P-6m2 NbN(10-12) on Pnnm FeSe2(010) was studied in ML-r2SCAN+rVV10 with HSE06 band edges (remark: this method failed a lab check), where its electron barrier equals 1.2 eV.
Within ML-r2SCAN+rVV10 with HSE06 band edges, CoGe(100) on rhombohedral Al₂O₃(011̄2) (remark: this method failed a lab check) is found to have an electron barrier of 4.0 eV.